Estimates for ideal, clean interfaces

Calculations on Pm-3m SrMg(110) on Pm-3n Nb3Pt(110) with ML-r2SCAN+rVV10 yield a W$_{sep}$ of 2.82 J m-2.
With ML-r2SCAN+rVV10, we obtain for a CuPd(110) coating on zinc metatitanate (0001) (remark: this method failed a lab check: a work of adhesion's change between two substrates) a W$_{sep}$ of 1.23 J m-2.
With ML-r2SCAN+rVV10, we obtain for Cu$_{3}$Al(021) [Pmmn] grown on Pt$_{2}$Te$_{3}$(0001) [R-3m] a W$_{sep}$ of 1.03 J m-2.
Calculations on a gallium(010) coating on lead(II) oxide (001) with ML-r2SCAN+rVV10 (remark: this method failed a lab check: a work of adhesion's change between two substrates) yield a W$_{sep}$ of 0.43 J m-2.